Estimates, from a fitted model

The ML-estimated elastic constant C11 shown by HoNi2B2N is 292 GPa.
Thanks — so MgZnS0.1Te1.9 has an ML-estimated band gap of 2.56 eV, right?